compound  symmetry  case  theory  remark  result
Rb3VO4  C2/c  -  ML-DD-r²SCANH with spin-orbit coupling  -  predicted electronic band gap 7.4 eV
tavorite-type CrFLiO4P  -  -  ML-HSE06, on the structure from r²SCAN+rVV10  -  electronic contribution to the relative permittivity at the HSE06 level 3.1
Nb3Re electrode on a-Al2O3  -  -  ML-r²SCAN  a learned potential made the glass  unrelaxed W_sep 2.8 J m-2
Y dissolved in Co (hcp) at 550 K  -  -  ML-r²SCAN  -  ΔG_seg (bulk → GB) -1.4 eV
amorphous SiO2–La2O3–Y2O3 (55.1 mol% SiO2, 22.5 mol% La2O3, 22.5 mol% Y2O3)  -  -  an ML model of a learned potential  -  mass density (ρ) 4.7 g cm⁻³
SrGeP2  P21/c  -  ML-r²SCAN  -  clamped-ion dielectric permittivity ε(∞) 9
SSbTl  P21/m, No. 11  -  ML-HSE  -  predicted electronic band gap 0.4 eV
CuO6SbSn  P42nm, No. 102  -  ML-r²SCAN  -  mh 2.1 m_e
Mg31PdRuSb36  Pnma, No. 62  -  ML-r²SCAN+rVV10  -  formation enthalpy -0.3 eV atom⁻¹
CN2Rb2  C2/m, No. 12  -  ML-r²SCAN  -  clamped-ion dielectric permittivity ε(∞) 2.7
In4Sn3O12(01-1) [P-1] covered by C(110) [Fd-3m]  -  -  ML-r²SCAN+rVV10 with HSE06 band edges  -  band offset VBM(film) − VBM(substrate) 1.6 eV
amorphous Se75Ge19Si6  -  -  ML-r²SCAN with HSE06's shift  a learned potential made the glass; this method failed a lab check  predicted Tauc gap 1.7 eV
As2Au24O41  P222, No. 16  -  ML-r²SCAN  -  B0 69 GPa
Sr2Rh3Ir3B4  P2/m  -  ML-r²SCAN  -  B0 199 GPa
zinc gallium nickel germanide (Zn2GaNi2Ge)  R3, No. 146  -  ML-r²SCAN  -  formation enthalpy -0.2 eV atom⁻¹
calcium magnesium telluride (Ca2MgTe4)  C2/m, No. 12  (110) facet  ML-r²SCAN+rVV10  -  surface energy 0.4 J m-2